# Estimates from a network trained on simulations

According to ML-DFT-r2SCAN, the amorphous SiO₂/HfO₂ interface modified by an oxide layer of 75 at.% Mo and 25 at.% Ge on a cation basis (remark: a learned potential made the glass; this method failed a lab check; the HfO2 is largely crystalline) has a shift in threshold voltage of -0.200 V. At the ML-r²SCAN with HSE06's shift level, amorphous Hf79Ni21 oxide (remark: a learned potential made the glass; this method failed a lab check) shows an estimated Tauc bandgap Eg of 4.81 eV. According to ML-r²SCAN+rVV10, a-Si–Ba–O–N (34.3 at.% Si, 9.7 at.% Ba, 11.2 at.% O and 44.8 at.% N) (remark: a learned potential made the glass) has a formation energy E_f of -1.53 eV atom⁻¹. At the ML-DFT-r2SCAN level, amorphous Ta56Zn24Ca20 oxide (remark: a learned potential made the glass) shows a low-frequency dielectric constant of 17.1. According to ML-r²SCAN+rVV10, the Im3̄m Li(110)/F4̄3m BeTe(110) interface (remark: this method failed a lab check) has a work of separation of 1.07 J/m². According to ML-HSE06 + SOC, the GaAsP (P content 31.25%)–In₀.₂₅Al₀.₇₅As₀.₅₆₂₅Sb₀.₄₃₇₅ heterointerface, (001) orientation, at the in-plane lattice constant of ZnSe (remark: this method failed a lab check) has a conduction band lineup (In₀.₂₅Al₀.₇₅As₀.₅₆₂₅Sb₀.₄₃₇₅ measured from GaAs₀.₆₈₇₅P₀.₃₁₂₅) of -0.08 eV. At the ML-r²SCAN+rVV10 level, HgBe2Te3 [Cc] shows a Tr(κL)/3 of the isotopically pure material at 300 K (BTE, r2SCAN functional) of 3.04 W m-1 K-1. According to ML-r²SCAN with HSE06 band edges, Ca on Y's site in Ca7Y2Ti2Al4O20 [Cc] (in the growth that favours it most) (remark: further charges may be stable) has a defect formation energy at mid-gap of -0.12 eV. At the ML-r²SCAN+rVV10 with HSE06 band edges level, a Fm3̄m TiC(100)/Pbca ZnAs(100) stack (remark: this method failed a lab check) shows a ΦBn of 0.73 eV. According to an ML model of the study of a defect (r²SCAN+rVV10, against HSE06's band edges), the Pdᵢ defect in Al₂Si₄O₁₁ [No. 2] (remark: further charges may be stable) has a defect formation enthalpy at mid-gap EF under the growth conditions most favourable to the defect of 2.79 eV. According to ML-GW (G0W0 from r²SCAN), Se₈S [No. 5] has an estimated VBM–CBM gap of 1.84 eV. At the ML-HSE06+D3 level, Ba₃Tl₄CdP₄S₇ [No. 1] shows an estimated VBM–CBM gap of 1.91 eV. According to ML-DD-RSH-CAM with spin-orbit coupling, Sb16S17 [P1] has an estimated VBM–CBM gap of 1.23 eV. According to ML-DFT-r2SCAN, K₅Hg₃F₁₂ [No. 164] has a room-temperature resistivity of 98 μΩ cm. At the ML-r²SCAN with HSE06 band edges level, Th vacancy in Th3Ni4Sb4 [I-42m] (remark: further charges may be stable) shows an acceptor ionization energy (0/-) of 0.24 eV. According to ML-DFT-HSE06, Cs₃Pd₂Cl₉ [No. 194] has an estimated VBM–CBM gap of 1.98 eV. At the ML-r²SCAN+rVV10 with HSE06 band edges level, an I4/mmm Ca₄As₂O(001)/Cmc2₁ Ge₂ON₂(010) heterostructure shows a valence band lineup (Ca₄As₂O measured from Ge₂ON₂) of 2.53 eV. According to ML-DFT-r2SCAN, CoAlB metallic glass (atomic ratio Co:Al:B = 65:13:22) (remark: a learned potential made the glass) has a formation energy E_f of -0.07 eV atom⁻¹. At the ML-DFT-r2SCAN level, the (221) surface of Sc8C3O2 [C2/m] shows a surface energy per unit area of 1.34 J/m². At the ML-DFT-r2SCAN level, the Fe–Zr exchange defect in ZrFeB₄ [No. 5] (charge: 0) shows a close anti-site pair energy of 3.15 eV. According to ML-r²SCAN+rVV10, the h-BN monolayer/As(0001) interface has an unrelaxed separation energy per unit area of 0.24 J/m². According to ML-r²SCAN+rVV10 with HSE06 band edges, the Fe_Ga defect in CuGaS₂ [No. 115] (remark: further charges may be stable) has an acceptor ionization energy (0/-) of 0.88 eV. According to ML-r²SCAN+U, CaTi₆P₃RuO₁₇(110) surface [No. 15] (from the bulk band edges) has an ionization potential (IP) of 4.34 eV. At the ML-BEEF-vdW, on RPBE's structures level, HfBeB(101̄1) surface [No. 187] shows a BEEF-vdW-computed energy of adsorption for CO of -2.21 eV. At the ML-DFT-r2SCAN level, a-SiO₂ with a Pd₃Al overlayer (remark: a learned potential made the glass) shows an unrelaxed interfacial separation energy per unit area of 0.37 J/m². According to ML-r²SCAN+U, LaVO₃ [No. 2] has an electron band mass of 7.1 m0. At the ML-DFT-r2SCAN level, Tl₂MnSnS₄ [No. 121] shows a bulk modulus B0 of 30.7 GPa. At the ML-r²SCAN with HSE06 band edges level, H-terminated diamond(001) with an YRh₅ overlayer (remark: this method failed a lab check) shows a ΦBn of 3.75 eV. At the ML-r²SCAN+rVV10 with HSE06 band edges level, monolayer GaSe on Y(0001) (remark: this method failed a lab check) shows a ΦBn of 1.60 eV. According to ML-r²SCAN+rVV10, Bi₃O₂Se₃(001) surface [No. 139] has a surface energy per unit area of 0.32 J/m². At the ML-DFT-r2SCAN level, Hf₃Au₄C₆ [No. 166] shows a room-temperature resistivity of 21.2 μΩ cm. At the ML-DFT-r2SCAN level, CuCd₄ThS₈ [No. 160] shows an estimated VBM–CBM gap of 0.00 eV.